# Values estimated by a neural network

Compound & Method & Remark & Band offset CBM(β-Al0.75Ga1.25O3) − CBM(β-In0.5Ga1.5O3) [eV] \\
\hline
β-(In0.25Ga0.75)2O3/β-(Al0.375Ga0.625)2O3 interface, pseudomorphic on β-Al0.5In0.25Ga1.25O3(−201) & an ML model of a dielectric-dependent hybrid + spin-orbit coupling & this method failed a lab check & 0.69 \\